Surrogate-model predictions for known or invented materials (not simulated directly):

Li3LuCrFeO6 in P-1 by ML-HSE06 hybrid DFT → formation energy -2.41 eV per atom
amorphous Zr66Si26Bi4Ti4 oxide by ML-r²SCAN+rVV10 (remark: a learned potential made the glass) → formation energy -3.37 eV per atom
PbZr0.25Hf0.75O3/Sr0.5Pb0.5SnO3 on PbSnO3(001) by an ML model of a dielectric-dependent hybrid with spin–orbit coupling (remark: this method failed a lab check) → valence band discontinuity ΔEv (positive if higher in PbZr0.25Hf0.75O3) 0.38 eV
amorphous Ge24Te68Se8 by ML-r²SCAN with HSE06's shift (remark: a learned potential made the glass; this method failed a lab check) → estimated optical band gap (Tauc) 0.65 eV
La in Mo at 550 K by ML-r2SCAN meta-GGA → free energy change per solute atom on segregation from the bulk to grain boundaries -2.16 eV
C20H15FN2O2 in P-1, at 300 K by ML-r2SCAN meta-GGA → phonon thermal conductivity of the isotopically pure crystal 1.58 W/(m·K)
Zn2Sn2AsP3 in P4/mnc by ML-r2SCAN meta-GGA → εs 13.6
GeS (germanium monosulfide) in Pnma, substitutional N on the Ge site, in the growth that favours it most by ML-r²SCAN+rVV10 with HSE06 band edges (remark: further charges may be stable) → energy of defect formation with the Fermi level at the gap centre 2.60 eV
ErGa2 in P63/mmc by ML-r2SCAN meta-GGA → modulus of rigidity (G) 63 GPa
BeMgO3 in P63/mmc by ML-HSE06 hybrid DFT → electronic dielectric constant 2.86
NaSr2Au4 in R-3m by ML-r2SCAN meta-GGA → bulk elastic modulus 39.9 GPa
junction between BaHf0.25Ge0.75O3 and LaAl0.75Lu0.25O3, coherently strained to (001)-oriented NdScO3 by an ML model of a dielectric-dependent hybrid with spin–orbit coupling (remark: this method failed a lab check) → conduction band discontinuity ΔEc (positive if higher in LaAl0.75Lu0.25O3) 2.79 eV
SiO2/HfO2 (amorphous, oxide dipole layer with Li/Zr = 75/25) by ML-r2SCAN meta-GGA (remark: a learned potential made the glass; this method failed a lab check; the HfO2 is largely crystalline) → shift in threshold voltage -0.739 V
interface between Cd(0001) and CuAlO2(01−12) (delafossite structure) by ML-r²SCAN+rVV10 with HSE06 band edges → ΦBn 1.32 eV
crystalline Cu3LaN4/amorphous HfO2 gate stack, with 7 O/nm² at the interface by ML-r2SCAN meta-GGA (remark: a learned potential made the glass; this method failed a lab check) → effective work function 4.77 eV
crystalline V3ZnN4/amorphous HfO2 gate stack, with 2 O/nm² at the interface by ML-r2SCAN meta-GGA (remark: a learned potential made the glass) → W_sep (unrelaxed) 2.90 J m-2
NaZnAgGeTe2S2 in I-4 by ML-r²SCAN+rVV10 → isotopically pure average lattice thermal conductivity at 300 K (r2SCAN, BTE) 0.74 W/(m·K)
WB2(0001)/NaF(100) Schottky contact by ML-r²SCAN+rVV10 with HSE06 band edges (remark: this method failed a lab check) → ΦBn 2.82 eV
Mg6RhGa3 in P21/m by ML-r2SCAN meta-GGA → intraband plasma frequency 4.51 eV
CsRbRu in P1 by ML-DFT (PBEsol) → modulus of rigidity (G) 4.14 GPa
SrLu2O4 (strontium lutetium oxide) in Cmcm, interstitial O diffusion, ion charge: -2, path: the easiest by ML-HSE06 on a learned potential's paths → migration barrier 0.39 eV
SrMg3SiN4 in I41/a, Ti on Mg's site, in the growth that favours it most by ML-r²SCAN with HSE06 band edges (remark: further charges may be stable) → energy of defect formation with the Fermi level at the gap centre 0.06 eV
ZnTe (zinc telluride) in P6422, substitutional Cu on the Zn site by an ML model of the study of a defect (r²SCAN+rVV10, against HSE06's band edges) (remark: further charges may be stable) → ΔHf of the defect at EF = E_VBM + Eg/2 in its most favorable growth limit -0.08 eV
(10-1) Nb7Ge surface in P21/m by ML-DFT (PBEsol) → electron work function 3.96 eV